Surrogate-model predictions

polar orthorhombic HfO2, As substituting for O directly beside Y substituting for Hf
functional: estimated HSE06
remark: shallow levels aren't counted
energy of the +2/0 transition above the valence band top: 2.32 eV

quartz (SiO2) [P3221], interstitial Cr atom paired with the H interstitial at nearest-neighbour distance
functional: ML-HSE06
remark: shallow levels aren't counted
ε(+2/+1) referenced to the valence band edge: 2.13 eV